| Formula | Symmetry | System | Theory | Ionization energy [eV] |
|---|---|---|---|---|
| CuCd₂GaSe₄ | I4̄2m | (101) face, from the bulk band edges | ML-HSE06 | 5.8 |
| Ca₃SnSe₄ | C2 | (101̄) face, from the bulk band edges | ML-HSE06 | 4.4 |